Neural-network predictions for known or invented materials (not simulated directly).

## hexagonal PdTe(10-10)/cubic SiGe(110)
ML-r2SCAN+rVV10 with HSE06 band edges results
remark: this method failed a lab check
electron injection barrier: 0.83 eV

## CaZrN2 [R-3m]
ML-r2SCAN results
remark: without LO-TO splitting
top zone-centre optical mode: 609 cm^-1

## melt-quenched amorphous Si–As–Se (11 at.% Si, 22 at.% As and 67 at.% Se)
ML-r2SCAN+D3 results
remark: a learned potential made the glass
ΔE_form: -0.14 eV per atom

## Yb2TaGaSeO4 [P21/m], (010) surface
ML-r2SCAN results
work function Φ: 3.33 eV

## NbN on Si(001), with segregated Sr
ML-r2SCAN with HSE06 band edges results
remark: this method failed a lab check
electron injection barrier: 0.46 eV

## CsKTiSeS2 [C2/m]
ML-r2SCAN+rVV10 results
ΔHf: -1.57 eV per atom

## CaAl2Sb2O7 (10-14) surface [R32]
ML-r2SCAN results
surface energy per unit area: 0.93 J m-2

## Ru4As3 [Pnma]
ML-r2SCAN results
ΔHf: -0.18 eV per atom